Machine-learning estimates, not calculations

{"formula": "TiSi2(001) (Cmcm) on a Co2FeAl(111) (Fm-3m) substrate", "xc": "ML-r2SCAN+rVV10", "work of separation [J/m²]": 4.26}
{"formula": "P213 PdGa(100) on Ibam Na3AgO2(001)", "xc": "ML-r2SCAN+rVV10", "remark": "this method failed a lab check: work of separation", "work of separation [J/m²]": 0.9}
{"formula": "Amm2 BaTiO3(010) on Aem2 Bi2TeO5(100)", "xc": "ML-r2SCAN+rVV10", "work of separation [J/m²]": 0.84}
{"formula": "LiGa(100) (Fd-3m) on a Ca2PI(0001) (R-3m) substrate", "xc": "ML-r2SCAN+rVV10", "remark": "this method failed a lab check: work of separation", "work of separation [J/m²]": 0.22}